Values estimated by a neural network for materials that may not exist (not calculations):

- La2Y3Sc3Al5Sn8 (Amm2): ML-r²SCAN K/μ 1.58